Compound; Theory; ρ [g/cm3]
amorphous Si–As–Te–Se (16 at.% Si, 12 at.% As, 68 at.% Te and 4 at.% Se); an ML model of a learned potential; 4.89